Compound; Theory; Remark; Work of separation W_sep without relaxation [J/m2]
HfO₂ with a Bi₃Ga overlayer; ML-r²SCAN; a learned potential made the glass; 0.38
Al₂O₃ with a crystalline Hf₃Pd overlayer, interfacial oxygen 4.5 nm⁻²; ML-r²SCAN; a learned potential made the glass; 3.25
SiO₂ with a Mo₃Ba overlayer; ML-r²SCAN; a learned potential made the glass; 2.09
ZrO₂ with a Pt₃Al overlayer, interfacial oxygen 7 nm⁻²; ML-r²SCAN; a learned potential made the glass; 3.49
ZrO₂ with a largely disordered Tl₃Mg overlayer; ML-r²SCAN; a learned potential made the glass; 1.04
ZrO₂ with an AlTa overlayer, interfacial oxygen 2 nm⁻²; ML-r²SCAN; a learned potential made the glass; 3.08
ZrO₂ with a crystalline Ru₃Pd overlayer; ML-r²SCAN; a learned potential made the glass; 1.51
HfO₂ with an InRu overlayer, interfacial oxygen 7 nm⁻²; ML-r²SCAN; a learned potential made the glass; 2.36
Al₂O₃ with a crystalline Re₃ZrN₄ overlayer, interfacial oxygen 2 nm⁻²; ML-r²SCAN; a learned potential made the glass; 2.21
ZrO₂ with a La₃Mn overlayer, interfacial oxygen 2 nm⁻²; ML-r²SCAN; a learned potential made the glass; 4.00
HfO₂ with an Ir₃Lu overlayer; ML-r²SCAN; a learned potential made the glass; 3.26
Fe3Os on amorphous SiO2; ML-r²SCAN; a learned potential made the glass; 1.32